Neural-network predictions for possibly hypothetical materials (not calculations)

Task: estimate the ML-r²SCAN+rVV10 result for glassy Zn$_{0.41}$Ge$_{0.34}$W$_{0.15}$Ga$_{0.1}$O$_x$ (remark: a learned potential made the glass).
Answer: formation energy per atom -1.83 eV per atom

Task: estimate the ML-r²SCAN+rVV10 result for glassy Sn$_{0.69}$Mg$_{0.21}$Zr$_{0.1}$O$_x$ (remark: a learned potential made the glass).
Answer: formation energy per atom -2.14 eV per atom

Q: What does ML-r²SCAN+rVV10 give for glassy Ga–Si–Te (18 at.% Ga, 34 at.% Si and 48 at.% Te) (remark: a learned potential made the glass)?
A: The formation energy per atom is -0.03 eV per atom.

Q: What does ML-r²SCAN+rVV10 give for glassy Sn$_{0.64}$B$_{0.36}$O$_x$ (remark: a learned potential made the glass)?
A: The formation energy per atom is -1.94 eV per atom.

Q: What does ML-r²SCAN+rVV10 give for glassy Ge–Te–Se (21 at.% Ge, 35 at.% Te and 44 at.% Se) (remark: a learned potential made the glass)?
A: The formation energy per atom is -0.07 eV per atom.

Task: estimate the ML-r²SCAN+rVV10 result for glassy Sb–Te–Se (43 at.% Sb, 17 at.% Te and 40 at.% Se) (remark: a learned potential made the glass).
Answer: formation energy per atom -0.12 eV per atom

Task: estimate the ML-r²SCAN+rVV10 result for amorphous Hf63Zr20Al17 oxide (remark: a learned potential made the glass).
Answer: formation energy per atom -3.64 eV per atom

Q: What does ML-r²SCAN+rVV10 give for glassy Si-B-Al-O-N (cation ratio Si:B:Al = 50:27:23, N/(N+O) = 0.25) (remark: a learned potential made the glass)?
A: The formation energy per atom is -2.37 eV per atom.

Task: estimate the ML-r²SCAN+rVV10 result for glassy LuCaLaO$_x$ (Lu:Ca:La = 81:10:9) (remark: a learned potential made the glass).
Answer: formation energy per atom -3.65 eV per atom

Task: estimate the ML-r2SCAN result for a-Fe–Cr–B (75 at.% Fe, 11 at.% Cr and 14 at.% B) (remark: a learned potential made the glass).
Answer: formation energy per atom 0.13 eV per atom

Task: estimate the ML-r²SCAN+rVV10 result for glassy Ga$_{0.39}$Hf$_{0.37}$Sn$_{0.24}$O$_x$ (remark: a learned potential made the glass).
Answer: formation energy per atom -2.59 eV per atom

Q: What does ML-r²SCAN+rVV10 give for amorphous Si68Cu23Zn9 oxide (remark: a learned potential made the glass)?
A: The formation energy per atom is -2.59 eV per atom.

Task: estimate the ML-r²SCAN+rVV10 result for glassy Sb–Te–Se–S (17 at.% Sb, 45 at.% Te, 6 at.% Se and 32 at.% S) (remark: a learned potential made the glass).
Answer: formation energy per atom 0.00 eV per atom

Q: What does ML-r²SCAN+rVV10 give for glassy tin zinc indium oxide (Sn$_{0.73}$Zn$_{0.14}$In$_{0.13}$O$_{1.795}$) (remark: a learned potential made the glass)?
A: The formation energy per atom is -1.73 eV per atom.

Task: estimate the ML-r²SCAN+rVV10 result for amorphous As36Sb22Ge2Se40 (remark: a learned potential made the glass).
Answer: formation energy per atom -0.03 eV per atom

Q: What does ML-r²SCAN+rVV10 give for amorphous Fe47Ti44Sc6Si3 oxide (remark: a learned potential made the glass)?
A: The formation energy per atom is -2.82 eV per atom.

Q: What does ML-r²SCAN+rVV10 give for amorphous Bi65Al35 oxide (remark: a learned potential made the glass)?
A: The formation energy per atom is -1.96 eV per atom.

Q: What does ML-r²SCAN+rVV10 give for glassy Si$_{0.494}$C$_{0.506}$:H (23 at.% H, 2.204 g/cm3) (remark: a learned potential made the glass)?
A: The formation energy per atom is 0.11 eV per atom.

Q: What does ML-r²SCAN+rVV10 give for glassy Al-La-O-N (cation ratio Al:La = 75:25, N/(N+O) = 0.3) (remark: a learned potential made the glass)?
A: The formation energy per atom is -2.74 eV per atom.

Q: What does ML-r²SCAN+rVV10 give for glassy Hf$_{0.61}$Zr$_{0.23}$Mg$_{0.16}$O$_x$ (remark: a learned potential made the glass)?
A: The formation energy per atom is -3.63 eV per atom.

Q: What does ML-r²SCAN+rVV10 give for glassy Ga–As–Te (29 at.% Ga, 27 at.% As and 44 at.% Te) (remark: a learned potential made the glass)?
A: The formation energy per atom is -0.16 eV per atom.

Q: What does ML-r²SCAN+rVV10 give for glassy Zn-Si-O-N (cation ratio Zn:Si = 51:49, N/(N+O) = 0.16) (remark: a learned potential made the glass)?
A: The formation energy per atom is -2.11 eV per atom.

Task: estimate the ML-r²SCAN+rVV10 result for glassy Zn$_{0.69}$In$_{0.17}$Mg$_{0.14}$O$_x$ (remark: a learned potential made the glass).
Answer: formation energy per atom -1.74 eV per atom

Q: What does ML-r²SCAN+rVV10 give for amorphous Bi51Y49 oxide (remark: a learned potential made the glass)?
A: The formation energy per atom is -2.55 eV per atom.

Task: estimate the ML-r²SCAN+rVV10 result for amorphous Al64Si24B12 oxynitride with 34% N (remark: a learned potential made the glass).
Answer: formation energy per atom -2.38 eV per atom

Task: estimate the ML-r²SCAN+rVV10 result for amorphous Si88Cr12 oxide (remark: a learned potential made the glass).
Answer: formation energy per atom -2.89 eV per atom

Task: estimate the ML-r²SCAN+rVV10 result for glassy In$_{0.42}$Zn$_{0.31}$Pb$_{0.27}$O$_x$ (remark: a learned potential made the glass).
Answer: formation energy per atom -1.63 eV per atom

Q: What does ML-r²SCAN+rVV10 give for glassy Si-Ge-Ca-O-N (cation ratio Si:Ge:Ca = 44:29:27, N/(N+O) = 0.3) (remark: a learned potential made the glass)?
A: The formation energy per atom is -2.17 eV per atom.

Q: What does ML-r²SCAN+rVV10 give for glassy As–Sb–Te (66 at.% As, 17 at.% Sb and 17 at.% Te) (remark: a learned potential made the glass)?
A: The formation energy per atom is 0.10 eV per atom.

Task: estimate the ML-r²SCAN+rVV10 result for amorphous Si81Ca13B6 oxynitride with 14% N (remark: a learned potential made the glass).
Answer: formation energy per atom -2.68 eV per atom

Q: What does ML-r²SCAN+rVV10 give for amorphous Nb53Fe28Na19 oxide (remark: a learned potential made the glass)?
A: The formation energy per atom is -2.64 eV per atom.

Task: estimate the ML-r²SCAN+rVV10 result for glassy Ge–As–Te (26 at.% Ge, 5 at.% As and 69 at.% Te) (remark: a learned potential made the glass).
Answer: formation energy per atom 0.08 eV per atom